{"compound": "FeHf3F15", "space_group": "R-3c, rhombohedral", "method": "ML-r²SCAN+U and HSE06", "reflectivity below the band gap": 0.0512}
{"compound": "MoO12Zn3", "space_group": "R-3m, rhombohedral", "method": "ML-r2SCAN", "magnetization [T]": 0.008}
{"compound": "Ti3ZnCr3Se16", "space_group": "P4/mbm", "method": "ML-r²SCAN+rVV10", "spin polarization ratio at the Fermi energy (absolute value) [%]": 3.1}
{"compound": "Ca2CdSe3", "space_group": "Pnma, orthorhombic", "method": "ML-r²SCAN+rVV10", "calculated density [g/cm3]": 4.66}
{"compound": "LuSF", "space_group": "Pmmn, orthorhombic", "method": "ML-r²SCAN+rVV10 shifted to the HSE06 gap", "photon energy hν at the 1 per micron onset of direct absorption [eV]": 4.32}
{"compound": "Pd3CrTa3N8", "space_group": "R-3m", "method": "ML-r2SCAN", "cohesive energy per atom [eV per atom]": 5.76}
{"compound": "Na2O(110) (antifluorite type) covered by CuZn(110)", "method": "ML-r²SCAN+rVV10", "remark": "this method failed a lab check", "equilibrium wetting angle θ_eq [degrees]": 106}
{"compound": "Sr2LaBi2", "space_group": "Immm, orthorhombic", "method": "ML-r²SCAN+rVV10", "E_coh with spin-orbit coupling [eV per atom]": 3.39}